Learned estimates of DFT results for real and hypothetical materials

With ML-G0W0 with spin-orbit coupling, we obtain for Li$_{5}$Mg$_{3}$GeN$_{5}$ (P1, #1) an estimated band gap of 3.90 eV.